ML estimates (not first-principles results).

We ran ML-r2SCAN meta-GGA on amorphous SiTaYON (17.3 at.% Si, 14.1 at.% Ta, 4.7 at.% Y, 38.4 at.% O and 25.6 at.% N) (remark: a learned potential made the glass) and found that its formation energy is -2.2 eV/atom.

We ran ML-r2SCAN meta-GGA on amorphous Si71Sr29 oxynitride with 28% N (remark: a learned potential made the glass) and found that its formation energy is -2.5 eV/atom.

When amorphous TaSiYON (17.6 at.% Ta, 14.3 at.% Si, 1.3 at.% Y, 50.7 at.% O and 16 at.% N) is calculated with ML-r2SCAN meta-GGA (remark: a learned potential made the glass), the formation energy is -2.4 eV/atom.

We ran ML-r2SCAN+D3 on amorphous Ge29Si11Se60 (remark: a learned potential made the glass) and found that its formation energy is -0.2 eV/atom.